ML-r2SCAN meta-GGA gives Lu2MgSc2ZnSeS (space group Pmm2) (remark: without LO-TO splitting) a highest optical phonon frequency at Γ of 324 cm⁻¹.
ML-r2SCAN+rVV10 predicts that IrRu11O48 (space group C2, monoclinic) (remark: without LO-TO splitting) has a highest optical phonon frequency at Γ of 1109 cm⁻¹.
ML-r2SCAN meta-GGA gives Zn12Au (space group I4/mmm, tetragonal) (remark: without LO-TO splitting) a highest optical phonon frequency at Γ of 240 cm⁻¹.
ML-HSE06 hybrid DFT gives TaO(PO4) (space group P4/nmm) (remark: without LO-TO splitting) a highest optical phonon frequency at Γ of 1211 cm⁻¹.
ML-r2SCAN+rVV10 predicts that tungsten(VI) dioxydibromide (space group P-1, triclinic) (remark: without LO-TO splitting) has a highest optical phonon frequency at Γ of 902 cm⁻¹.
ML-r2SCAN+U+rVV10 gives MoTa2O7 (space group P1, triclinic) (remark: without LO-TO splitting) a highest optical phonon frequency at Γ of 901 cm⁻¹.
ML-r2SCAN+U predicts that AlVO3 (space group Pnma) (remark: without LO-TO splitting) has a highest optical phonon frequency at Γ of 756 cm⁻¹.
ML-r2SCAN meta-GGA predicts that SnSi (space group P6_3mc, hexagonal) (remark: without LO-TO splitting) has a highest optical phonon frequency at Γ of 401 cm⁻¹.
ML-r2SCAN+rVV10 predicts that GeBi4Te7 (space group P-3m1, trigonal) (remark: without LO-TO splitting) has a highest optical phonon frequency at Γ of 156 cm⁻¹.
ML-r2SCAN+rVV10 predicts that Ir2Re4Se3S9 (space group P-1, triclinic) (remark: without LO-TO splitting) has a highest optical phonon frequency at Γ of 439 cm⁻¹.
ML-r2SCAN meta-GGA predicts that NiK2P2O7 (space group P4_2/mnm, tetragonal) (remark: without LO-TO splitting) has a highest optical phonon frequency at Γ of 1217 cm⁻¹.
ML-r2SCAN+U predicts that Li7Zr2O9 (space group Cm) (remark: without LO-TO splitting) has a highest optical phonon frequency at Γ of 906 cm⁻¹.
ML-r2SCAN+U predicts that PdNiAg2O4 (space group P2/m, monoclinic) (remark: without LO-TO splitting) has a highest optical phonon frequency at Γ of 615 cm⁻¹.
ML-r2SCAN meta-GGA gives Pt2CaSi2 (space group P4/nmm, tetragonal) (remark: without LO-TO splitting) a highest optical phonon frequency at Γ of 375 cm⁻¹.
ML-r2SCAN+rVV10 gives Zn3InAlO6 (space group R3) (remark: without LO-TO splitting) a highest optical phonon frequency at Γ of 686 cm⁻¹.
ML-r2SCAN meta-GGA gives B4TaNb3O16 (space group Pmm2) (remark: without LO-TO splitting) a highest optical phonon frequency at Γ of 1164 cm⁻¹.
ML-r2SCAN+rVV10 gives CsEuHgTe3 (space group Cmcm) (remark: without LO-TO splitting) a highest optical phonon frequency at Γ of 155 cm⁻¹.
ML-r2SCAN+rVV10 predicts that Ba4SiTe3Se5S2 (space group P2_1/m, monoclinic) (remark: without LO-TO splitting) has a highest optical phonon frequency at Γ of 569 cm⁻¹.
ML-r2SCAN meta-GGA predicts that WLaO4Br (space group C2/m, monoclinic) (remark: without LO-TO splitting) has a highest optical phonon frequency at Γ of 990 cm⁻¹.
ML-r2SCAN+rVV10 predicts that C2H2F3NO (space group P212121) (remark: without LO-TO splitting) has a highest optical phonon frequency at Γ of 3363 cm⁻¹.
ML-r2SCAN meta-GGA predicts that Au4TiZr2Sb4 (space group I-42m, tetragonal) (remark: without LO-TO splitting) has a highest optical phonon frequency at Γ of 224 cm⁻¹.
ML-r2SCAN+rVV10 predicts that BaCa3Se4 (space group P4/mmm) (remark: without LO-TO splitting) has a highest optical phonon frequency at Γ of 225 cm⁻¹.
ML-r2SCAN+rVV10 gives Rb8Ta5SbAuS27 (space group P-1, triclinic) (remark: without LO-TO splitting) a highest optical phonon frequency at Γ of 524 cm⁻¹.
ML-r2SCAN meta-GGA gives Ag6GeO8S (space group I4_1/amd, tetragonal) (remark: without LO-TO splitting) a highest optical phonon frequency at Γ of 1052 cm⁻¹.